compound & method & remark & valence band discontinuity ΔE$_{v}$ (positive if higher in the film) [eV] \\
\hline
4H SiC(0001)A/InGaP$_{2}$(100) (P$\bar{4}$m2) [zincblende (110)] heterojunction & ML-r2SCAN+rVV10 with HSE06 band edges & - & -0.82 \\
Ga$_{2}$AsP(100) (P$\bar{4}$m2) [zincblende (110)]/Sb$_{2}$Te$_{3}$(0001) (R$\bar{3}$m) heterojunction & ML-r2SCAN+rVV10 with HSE06 band edges & - & -0.15 \\
LaAlO$_{3}$(10$\bar{1}$4) (R$\bar{3}$c)/YOF(0001) (R$\bar{3}$m) heterojunction & ML-r2SCAN+rVV10 with HSE06 band edges & - & 0.31 \\
AgBr(100) (Fm$\bar{3}$m)/RuS$_{2}$(100) (Pa$\bar{3}$) heterojunction & ML-r2SCAN+rVV10 with HSE06 band edges & - & -0.09 \\
PbTiO$_{3}$(100) (P4mm)/CaNb$_{2}$O$_{4}$(010) (Pbcm) heterojunction & ML-r2SCAN+rVV10 with HSE06 band edges & - & -2.71 \\
Pnnm RuP2(010) on R-3c Al2O3(0001) & ML-r2SCAN+rVV10 with HSE06 band edges & - & 1.32 \\
I-42m Ag2ZnSnS4(001) on I4/mmm Nd2O2Te(103) & ML-r2SCAN+rVV10 with HSE06 band edges & 4f levels left out & -0.68 \\
NaCl(100) (Fm$\bar{3}$m)/RuSe$_{2}$(100) (Pa$\bar{3}$) heterojunction & ML-r2SCAN+rVV10 with HSE06 band edges & - & -2.65 \\